amorphous Si67Ni33 oxynitride with 50% N / ML-r2SCAN+rVV10 (remark: a learned potential made the glass) / ρ 3.33 g cm⁻³
AlPd9V2 (Cm) / ML-r2SCAN / shear modulus G 68 GPa
a-SiO2/a-HfO2 heterostructure with a ternary oxide interlayer of 75 cation% Th and 25 cation% Ca / ML-r2SCAN (remark: a learned potential made the glass; this method failed a lab check; the HfO2 is largely crystalline) / change in threshold voltage -0.536 V
TaV3O20P4 (I4) / ML-r2SCAN+U / incompressibility 59 GPa
OsMnSr2O6 (P2_1/c) / ML-HSE06 / predicted band gap Eg 1.16 eV
W (110)/scheelite-type BaWO4 (101) interface / ML-r2SCAN+rVV10 with HSE06 band edges / n-SBH 1.73 eV
amorphous Zr0.9Sr0.1O1.9 on an InGaAs2 substrate / ML-r2SCAN with hybrid band edges (remark: a learned potential made the glass; this method failed a lab check) / conduction band offset (insulator minus the semiconductor) 2.45 eV
amorphous Al58La25Si17 oxynitride with 52% N / ML-r2SCAN (remark: a learned potential made the glass) / static dielectric constant 14.4
FeSr2F6 (P2_1/c) / ML-HSE06 / ε∞ 2.16
non-crystalline Ta16.2Ti7.4Ge7O69.4 / ML-r2SCAN+rVV10 (remark: a learned potential made the glass) / ρ 6.01 g cm⁻³
non-crystalline germanium-arsenic-antimony (21 at.% Ge, 19 at.% As and 60 at.% Sb) / ML-r2SCAN+rVV10 (remark: a learned potential made the glass) / formation energy relative to the pure elements 0.14 eV/atom
non-crystalline Pb26.6La10.3Nb6O57.1 / ML-r2SCAN with HSE06's shift (remark: a learned potential made the glass; this method failed a lab check) / predicted Tauc gap 2.85 eV
Te3O8 (Ama2) / ML-r2SCAN+U / predicted band gap Eg 2.29 eV
(121) UGd2Na2S6 surface (Pnma) / ML-r2SCAN / γ_surf 0.57 J m⁻²
Co15In2ZnLi30 (P-6m2) / ML-r2SCAN / ωp 3.13 eV
AlWO2 (R-3m), (01-12) surface / ML-r2SCAN / work function Φ 3.85 eV
Si3W on an amorphous HfO2 substrate / ML-r2SCAN (remark: a learned potential made the glass) / rigid work of separation 1.74 J m⁻²
non-crystalline Al29Sr12.6Si5.1O26.6N26.6 / ML-r2SCAN+rVV10 (remark: a learned potential made the glass) / elastic modulus (E) 126 GPa
Al2PtSc (P4/mmm) / ML-r2SCAN / ωp 4.94 eV
double-layer ZnSeO3(H2O) / ML-r2SCAN+rVV10 (remark: this method failed a lab check) / separation work 0.267 J m⁻²
GaCu2Rh5 (Aea2) / ML-r2SCAN / ωp 3.42 eV
Ir (111) contact to InSe monolayer / ML-r2SCAN+rVV10 with HSE06 band edges (remark: this method failed a lab check) / n-SBH 0.55 eV
VPd2Te6 (C2/m) / ML-r2SCAN+rVV10 / E_form -0.32 eV/atom
(11-20) hexagonal lithium iodide surface / ML-r2SCAN / E_vac − E_VBM 6.91 eV
CdGaMo4C2 (P-6m2) / ML-r2SCAN, quasi-harmonic to first order / direction-averaged linear expansion coefficient αL(300 K) computed with the r2SCAN functional 8.1 ppm/K
amorphous tantalum-phosphorus (65 at.% Ta and 35 at.% P) / ML-r2SCAN (remark: a learned potential made the glass) / ρ 13.14 g cm⁻³
monoclinic SrSiO3 (10-1)/rhombohedral RbHoSe2 (0001) heterostructure / ML-r2SCAN+rVV10 with HSE06 band edges (remark: 4f levels left out) / valence band offset of the film with respect to the substrate -4.71 eV
CsSi12As11 (Pm-3n) / ML-r2SCAN+rVV10 / E_form -0.07 eV/atom
bcc Na (100)/orthorhombic Ag3PSe4 (110) junction / ML-r2SCAN+rVV10 (remark: this method failed a lab check) / interface separation energy 1.16 J m⁻²
PdNbKO3 (P-1) / ML-r2SCAN / average electron effective mass 1.39 mₑ
C20H16Cl2Te (P-1) / ML-r2SCAN+rVV10 / average electron effective mass 4.5 mₑ
cubic Ca (100) deposited on stannite Cu2CdSnTe4 (001) / ML-r2SCAN+rVV10 with HSE06 band edges (remark: this method failed a lab check) / n-SBH 0.14 eV